Properties predicted by machine learning.

melt-quenched amorphous silicon hafnium zirconium oxide (Hf/(Si+Hf+Zr) = 0.39, Zr/(Si+Hf+Zr) = 0.11) | ML-r2SCAN+rVV10 (remark: a learned potential made the glass) | Young's modulus: 90 GPa
melt-quenched amorphous In–Ge–S (12 at.% In, 21 at.% Ge and 67 at.% S) | ML-r2SCAN+rVV10 (remark: a learned potential made the glass) | Young's modulus: 21.0 GPa
melt-quenched amorphous HfInAlTiOx (Hf:In:Al:Ti = 49:27:13:11) | ML-r2SCAN+rVV10 (remark: a learned potential made the glass) | Young's modulus: 134 GPa
melt-quenched amorphous Hf-La-O-N (cation ratio Hf:La = 67:33, N/(N+O) = 0.27) | ML-r2SCAN+rVV10 (remark: a learned potential made the glass) | Young's modulus: 119 GPa
amorphous Sn60Al11Se24Te5 | ML-r2SCAN+rVV10 (remark: a learned potential made the glass) | Young's modulus: 39.7 GPa
amorphous Ta78Sr16Hf6 oxide | ML-r2SCAN+rVV10 (remark: a learned potential made the glass) | Young's modulus: 86 GPa
melt-quenched amorphous AlTiZrSrOx (Al:Ti:Zr:Sr = 75:12:8:5) | ML-r2SCAN+rVV10 (remark: a learned potential made the glass) | Young's modulus: 143 GPa
a-Nb–Cu–B (57 at.% Nb, 31 at.% Cu and 12 at.% B) | ML-r2SCAN (remark: a learned potential made the glass; the modulus is about 15% above a fully relaxed glass's) | Young's modulus: 129 GPa